# Values estimated by a neural network for known or invented materials

With ML-r²SCAN with HSE06 band edges, we obtain for the V_O defect in calcium molybdate (CaMoO4) (space group #88) (in the growth that favours it most) (remark: further charges may be stable) a defect formation energy with EF halfway between the VBM and CBM of 0.7 eV.
With ML-r²SCAN with HSE06's shift, we obtain for Si0.46Al0.3Zn0.24O1.61 glass (remark: a learned potential made the glass; this method failed a lab check) a predicted optical band gap (Tauc) of 4.8 eV.
Calculations on Y0.54Zr0.2Sr0.13Si0.13O1.6 glass with ML-r2SCAN meta-GGA (remark: a learned potential made the glass) yield a static relative permittivity of 17.
With ML-r²SCAN+rVV10, we obtain for monolayer Sb2Te3 on Ru(10-10) an unrelaxed W_sep of 3.5 J/m2.
With ML-r2SCAN meta-GGA, we obtain for HfCu6AgPd8 (space group #63) a ΔEf of -0.3 eV atom⁻¹.
With ML-r²SCAN, from the Fermi surface, we obtain for Ca2Ag7Zn (space group P-4m2) an average plasma frequency of 5.5 eV.
With ML-r²SCAN+rVV10 with HSE06 band edges, we obtain for Pm-3m FeNi3(111) on Fdd2 Ba3P4(100) (remark: this method failed a lab check) an n-type barrier height of 0.4 eV.
Calculations on Pnnm FeP2(101) on Fd-3m Ge(100) with ML-r²SCAN+rVV10 (remark: this method failed a lab check) yield an ideal work of separation (W_sep) of 2.1 J/m2.
With ML-HSE06 hybrid DFT, we obtain for the N_O defect in tetragonal arsenic pentoxide (remark: further charges may be stable) an E(0/−) - E_VBM of 2.3 eV.
With ML-r2SCAN meta-GGA, we obtain for the V_Ag× defect in Ag6SiO4(SeO4) (space group #141) (Ag-rich) a formation energy of 0.7 eV.
Calculations on CdCo4S5 (space group #119) with ML-HSE06 hybrid DFT yield a predicted VBM–CBM gap of 2.5 eV.
With ML-r²SCAN+rVV10 with HSE06 band edges, we obtain for a P-6m2 WC(10-10)/Fddd Ag2SeO4(011) stack (remark: this method failed a lab check) an n-type barrier height of 0.6 eV.
With ML-r²SCAN+rVV10, we obtain for Fm-3m Ca(100) on Pmc21 ScAlN2(100) [wurtzite (11-20)] (remark: this method failed a lab check) an ideal work of separation (W_sep) of 1.5 J/m2.
With an ML model of a dielectric-dependent hybrid+SOC, we obtain for the β-AlGaO3/β-AlIn0.5Ga0.5O3 heterojunction grown on β-Al0.25In0.5Ga1.25O3(001) (remark: this method failed a lab check) a VBM of β-AlGaO3 relative to β-AlIn0.5Ga0.5O3 of 0.0 eV.
With ML-r2SCAN meta-GGA, we obtain for CoMg(102) (space group #123) a γ_surf of 1.3 J/m2.
With ML-r2SCAN meta-GGA, we obtain for YHfZr7Ti3 (space group #65) an elastic shear modulus of 38 GPa.
Calculations on In vacancy in In4SeS5 (space group Imma) with ML-DD-RSH-CAM (remark: further charges may be stable) yield an E(0/−) - E_VBM of 1.1 eV.
Calculations on amorphous Zn56S28Te16 with ML-r2SCAN meta-GGA (remark: a learned potential made the glass) yield a static relative permittivity of 15.
With ML-r2SCAN meta-GGA, we obtain for YNbIr2W2 (space group #31) an elastic shear modulus of 84 GPa.
With ML-r²SCAN with HSE06 band edges, we obtain for the Nb_Mo defect in silver dimolybdate (Ag2Mo2O7) (space group #2) (remark: further charges may be stable) an E(0/−) - E_VBM of 0.7 eV.
With ML-r2SCAN meta-GGA, we obtain for LaNbZn8TePd7 (space group I4/mmm) a direction-averaged coefficient of linear thermal expansion (CLTE) at 300 K of 14 ppm/°C.
With ML-r2SCAN meta-GGA, we obtain for the (001) surface of La4NiCu3 (space group Pm) a vacuum work function of 2.5 eV.
With ML-r²SCAN+rVV10, we obtain for La3SbS6 (space group #36) a B0 of 50 GPa.
Calculations on Sn0.45Ga0.29In0.26O1.725 glass with ML-r2SCAN meta-GGA (remark: a learned potential made the glass) yield a static relative permittivity of 14.
With ML-r2SCAN meta-GGA, we obtain for Sc3Ru2PdIn3(11-21) (space group #189) a γ_surf of 1.3 J/m2.
Calculations on the Mg_Ga defect in Ga2GeSe (space group #122) with ML-HSE06 hybrid DFT (remark: further charges may be stable) yield an E(0/−) - E_VBM of 0.4 eV.
Calculations on a Pm-3n Nb3Te(111)/P63/mmc InGaO3(10-12) stack with ML-r²SCAN+rVV10 with HSE06 band edges (remark: this method failed a lab check) yield an n-type barrier height of -0.3 eV.
With ML-RPBE, we obtain for the (111) surface of Ba4Sr4Mo4W4O23 (space group P-4m2) a RPBE adsorption energy of H of -0.8 eV.
With ML-r²SCAN+rVV10, we obtain for Os(0001)/Ni2Si(100) (remark: this method failed a lab check) a separation work of 4.4 J/m2.
With ML-r2SCAN meta-GGA, we obtain for Mn5Si3O12(213) (space group #142) an E_vac − E_VBM of 5.2 eV.
Calculations on Am(SeO3)Cl (space group #62) with ML-HSE06 hybrid DFT yield an ε∞ of 3.3.
With ML-HSE06 hybrid DFT, we obtain for gallium arsenate (GaAsO4) (space group #13) an ε∞ of 3.8.